Estimates, from a fitted model

For each compound: ML-estimated formation enthalpy [eV/atom]; ML-estimated bulk modulus [GPa]; ML-estimated thermal conductivity [W/(m K)]
Ca14Sn19, -0.59 42.6 10
Y3TaS7, -1.97 72 0.9
Si2Cu11, -0.07 142 70
RbZnH3, -0.24 15.2 2.0
Br12GaNdP2, -1.01 11.7 0.58
AgRuO3, -0.78 118 2.9
Zn3Fe7F21, -2.56 103 3.2
AuI3, -0.06 13.0 0.71
Cu2I2O, -0.43 30.3 1.2
orthorhombic K8SiS6 (Pna21), -1.36 22.3 0.9
monoclinic Rb2O7Te2 (P21/c), -1.45 61 2.3
CsLaSe2, -2.03 33.6 1.5
RuCu2, 0.13 185 53
Eu5As3S (I4/mcm), -1.65 50 1.6
VGeBr (P3m1), -0.65 33.6 3.0
Mo5B3, -0.39 305 41
Li3CrF6, -3.13 56 2.4
HfIr, -0.98 213 41
Al4Br16CdK2, -1.49 10.0 0.46
K3CoH3F9, -2.41 26.6 1.2
SmSBr, -2.32 32.8 1.3
Ta2Pb2Se4O15, -1.65 44.9 1.3
CdBr3, -0.94 17.5 0.79
Co2HfO4F2, -2.42 133 3.7